# ML estimates for known or invented materials (not simulated directly)

Q: What does ML-r2SCAN give for LaRa2Zn3 [P6/mmm]?
A: The 11 component of the elastic stiffness tensor in Voigt notation is 44 GPa.

Q: What does ML-r2SCAN+rVV10 give for CsAcS2 [R-3m]?
A: The longitudinal wave speed c_L is 3.63 km/s.